Surrogate-model predictions

formula & symmetry & case & functional & remark & (+2/+1) level measured from the valence band maximum [eV] \\
\hline
monoclinic HfO2 & P21/c & single Ba atom replacing Hf next to an extra Mn atom between lattice sites & ML-HSE06 & shallow levels aren't counted & 1.81 \\